# Approximate values from a learned model

Q: What does ML-r²SCAN+rVV10 give for 1L-h-BN on a RuO2(110) electrode?
A: The unrelaxed work of separation is 0.4 J/m².

Q: What does ML-r²SCAN+rVV10 give for monolayer ZrNCl on NiTe2?
A: The unrelaxed work of separation is 0.2 J/m².

Q: What does ML-r²SCAN+rVV10 give for 1L-Sb2Te3 on a Nb(110) electrode?
A: The unrelaxed work of separation is 3.7 J/m².

Q: What does ML-r²SCAN+rVV10 give for 1L-GaSe on a ZrSiSe electrode?
A: The unrelaxed work of separation is 0.3 J/m².